Estimated by a model fitted to DFT

| Compound | Space group | System | Method | Result |
|---|---|---|---|---|
| zinc-blende CdTe | F-43m | Y on Cd's site next to interstitial Cd | ML-estimated DFT-HSE06 | pairing energy (Fermi level at the valence band maximum, positive = bound) -0.5 eV |
| 4H-silicon carbide | - | magnesium–tin defect pair (Mg_Si–Sn_C) | ML-estimated DFT-HSE06 | pairing energy (Mg_Si⁰ + Sn_C⁺¹ -> (Mg_Si-Sn_C)⁺¹, positive = bound) 2.36 eV |